Task: estimate the ML model of a dielectric-dependent hybrid + spin-orbit coupling result for the junction between NaNbO3 and LaAl0.5Y0.5O3 grown on SrTiO3(001) (remark: this method failed a lab check).
Answer: conduction band step from NaNbO3 to LaAl0.5Y0.5O3 3.38 eV

Task: estimate the ML model of a dielectric-dependent hybrid + spin-orbit coupling result for K0.5Na0.5SbO3/SrZr0.75Sn0.25O3 on KTaO3(001) (remark: this method failed a lab check).
Answer: conduction band step from K0.5Na0.5SbO3 to SrZr0.75Sn0.25O3 3.95 eV

Q: What does an ML model of a dielectric-dependent hybrid + spin-orbit coupling give for β-Al1.25Ga0.75O3/β-Al0.25In0.25Ga1.5O3 on β-Al0.5In0.25Ga1.25O3(010) (remark: this method failed a lab check)?
A: The conduction band step from β-Al1.25Ga0.75O3 to β-Al0.25In0.25Ga1.5O3 is -1.27 eV.

Task: estimate the ML model of a dielectric-dependent hybrid + spin-orbit coupling result for the junction between BaZr0.75Ti0.25O3 and PbSnO3 grown on Ba0.5Pb0.5Hf0.75Ti0.25O3(001) (remark: this method failed a lab check).
Answer: conduction band step from BaZr0.75Ti0.25O3 to PbSnO3 -0.63 eV

Q: What does an ML model of a dielectric-dependent hybrid + spin-orbit coupling give for β-Al0.5In0.25Ga1.25O3/β-AlIn0.25Ga0.75O3 on β-Ga2O3(001) (remark: this method failed a lab check)?
A: The conduction band step from β-Al0.5In0.25Ga1.25O3 to β-AlIn0.25Ga0.75O3 is 0.34 eV.

Q: What does an ML model of a dielectric-dependent hybrid + spin-orbit coupling give for the junction between β-Al1.25In0.25Ga0.5O3 and β-AlIn0.25Ga0.75O3 grown on β-Ga2O3(001) (remark: this method failed a lab check)?
A: The conduction band step from β-Al1.25In0.25Ga0.5O3 to β-AlIn0.25Ga0.75O3 is -0.12 eV.

Q: What does an ML model of a dielectric-dependent hybrid + spin-orbit coupling give for Ba0.5Sr0.5TiO3/Y0.5Bi0.5ScO3 on BaTiO3(001) (remark: this method failed a lab check)?
A: The conduction band step from Ba0.5Sr0.5TiO3 to Y0.5Bi0.5ScO3 is 1.57 eV.

Task: estimate the ML model of a dielectric-dependent hybrid + spin-orbit coupling result for CaSnO3/Ca0.5Pb0.5SnO3 on LSAT(001) (remark: this method failed a lab check).
Answer: conduction band step from CaSnO3 to Ca0.5Pb0.5SnO3 -0.14 eV